Approximate values from a learned model for real and hypothetical materials.

Gd$_3$YV$_4$O$_{16}$ (C222, no. 21) by ML-r²SCAN => CBM effective mass 1.29 m_0
amorphous SiO2/HfO2 with an oxide layer of 50% Mg and 50% Mo by ML-r²SCAN (remark: a learned potential made the glass; this method failed a lab check; the HfO2 is largely crystalline) => threshold voltage shift ΔV$_{th}$ -0.234 V